Estimated by a model fitted to DFT

[ML-estimated r2SCAN meta-GGA] SiC (F-43m), Ta migration by the interstitial mechanism, 3C, charge 0: migration barrier = 1.56 eV
[surrogate HSE06 hybrid DFT] m-zirconium dioxide, Ti_Zr–Niᵢ center: pairing energy ((Ti_Zr-Niᵢ)[2+] formed from Ti_Zr[0] + Niᵢ[2+], > 0 is attractive) = 0.43 eV